Surrogate-model predictions

{"formula": "Cmcm ScSi(001)/Pna21 LiB3O5(100) interface", "xc": "ML-estimated r²SCAN+rVV10", "remark": "this method failed a lab check: work of separation", "work per unit area to separate the interface into two free surfaces [J m-2]": 0.9}
{"formula": "P6222 NbSi2(0001)/P3121 AlPO4(0001) interface", "xc": "ML-estimated r²SCAN+rVV10", "remark": "this method failed a lab check: work of separation", "work per unit area to separate the interface into two free surfaces [J m-2]": 1.7}
{"formula": "Fm-3m PaN(111) on P6/mmm LaGa2(0001)", "xc": "ML-estimated r²SCAN+rVV10", "work per unit area to separate the interface into two free surfaces [J m-2]": 3.1}
{"formula": "P42/mnm Ti2N(210)/P63/mmc Zr(10-11) interface", "xc": "ML-estimated r²SCAN+rVV10", "work per unit area to separate the interface into two free surfaces [J m-2]": 3.7}
{"formula": "Pm-3m ScPt(110) on P63/mmc CaIn2P2(10-10)", "xc": "ML-estimated r²SCAN+rVV10", "remark": "this method failed a lab check: work of separation", "work per unit area to separate the interface into two free surfaces [J m-2]": 1}
{"formula": "P-6m2 TaN(11-20)/R-3c Al2O3(01-12) interface", "xc": "ML-estimated r²SCAN+rVV10", "remark": "this method failed a lab check: work of separation", "work per unit area to separate the interface into two free surfaces [J m-2]": 1.8}
{"formula": "P42/mnm TaO2(100) on Cm ScAl3N4(010) [wurtzite (11-20)]", "xc": "ML-estimated r²SCAN+rVV10", "remark": "this method failed a lab check: work of separation", "work per unit area to separate the interface into two free surfaces [J m-2]": 1.8}
{"formula": "F-43m AlSb(100)/Pca21 PtGeSe(010) interface", "xc": "ML-estimated r²SCAN+rVV10", "work per unit area to separate the interface into two free surfaces [J m-2]": 1.2}
{"formula": "Pm-3n Nb3Pt(110)/R-3c IrF3(01-12) interface", "xc": "ML-estimated r²SCAN+rVV10", "remark": "this method failed a lab check: work of separation", "work per unit area to separate the interface into two free surfaces [J m-2]": 3.4}
{"formula": "Zr(0001) coating on Ta-terminated ε-Fe2N-type Ta2N(0001)", "xc": "ML-estimated r²SCAN+rVV10", "remark": "this method has passed no lab check, and failed one on pairs that react", "reversible work per unit area to separate the interface into two free surfaces [J m-2]": 4.5}
{"formula": "Fm-3m ZrC(100) on Pm-3m TmIn3(111)", "xc": "ML-estimated r²SCAN+rVV10", "work per unit area to separate the interface into two free surfaces [J m-2]": 1.7}
{"formula": "Pm-3m Ti3AlC(111)/P-6m2 TaN(10-11) interface", "xc": "ML-estimated r²SCAN+rVV10", "work per unit area to separate the interface into two free surfaces [J m-2]": 4.3}
{"formula": "P6/mmm TaB2(10-11) on Fddd Ag2SeO4(011)", "xc": "ML-estimated r²SCAN+rVV10", "remark": "this method failed a lab check: work of separation", "work per unit area to separate the interface into two free surfaces [J m-2]": 1.4}
{"formula": "I4/mmm TiAl3(101)/P42/mnm ZnF2(100) interface", "xc": "ML-estimated r²SCAN+rVV10", "remark": "this method failed a lab check: work of separation", "work per unit area to separate the interface into two free surfaces [J m-2]": 2.2}
{"formula": "Cmc21 Ag2GeS3(010) on Fddd BaAu2P4(011)", "xc": "ML-estimated r²SCAN+rVV10", "work per unit area to separate the interface into two free surfaces [J m-2]": 1}
{"formula": "Immm RbO(001)/R-3 BaSnF6(01-12) interface", "xc": "ML-estimated r²SCAN+rVV10", "work per unit area to separate the interface into two free surfaces [J m-2]": 0.4}